Compound; Theory; Valence offset (film less substrate) [eV]
ZnSnO3(11-20)/WSe2(0001) interface; ML-r2SCAN+rVV10 with HSE06 band edges; -2.90
HfO2(010) [Pbca]/Cu2CdGeTe4(110) interface; ML-r2SCAN+rVV10 with HSE06 band edges; -3.61
orthorhombic BiVO4(010)/Te2SO7(110) interface, coincidence cell 4; ML-r2SCAN+rVV10 with HSE06 band edges; -0.16
Lu2Si2O7(110)/MoSe2(0001) interface; ML-r2SCAN+rVV10 with HSE06 band edges; -2.61